Machine-learning estimates for real and hypothetical materials:

| crystal | symmetry | method | result |
|---|---|---|---|
| Zr-Ni-Pt-Rh compound Zr18Ni4Pt3Rh2 | Immm, no. 71 | ML-r²SCAN | ratio of absorption cross-section to particle volume for a small sphere suspended in water at wavelengths of 700 to 1350 nm 4.25 μm²/μm³ |
| Ag2B2Te3S | C2 | ML-r2SCAN+rVV10 shifted to the HSE06 gap | predicted absorption onset relative to the band gap 0.461 eV |